Output of a DFT surrogate for possibly hypothetical materials (not simulated directly):

## HfTiO4 (space group P2/c), (010) surface, from the bulk band edges
ML-HSE06 results
VBM depth below vacuum: 8.92 eV

## Mg2Ta2In2O9 (space group C2/c), (110) surface, from the bulk band edges
ML-HSE06 results
VBM depth below vacuum: 5.87 eV

## Li3Sb(10-10) surface (space group P63/mmc), from the bulk band edges
ML-HSE06 results
VBM depth below vacuum: 3.28 eV

## Y2NiSiO6(10-1) surface (space group P21), from the bulk band edges
ML-r2SCAN+U results
VBM depth below vacuum: 5.93 eV

## AgZn2GaTe4(001) surface (space group I-42m), from the bulk band edges
ML-HSE06 results
VBM depth below vacuum: 5.28 eV

## Ra2Si3O8 (space group P-1), (001) surface, from the bulk band edges
ML-HSE06 results
VBM depth below vacuum: 6.36 eV

## SrAuSnF7(100) surface (space group P-1), from the bulk band edges
ML-HSE06 results
VBM depth below vacuum: 7.63 eV

## GeB2O5(110) surface (space group C2), from the bulk band edges
ML-HSE06 results
VBM depth below vacuum: 9.61 eV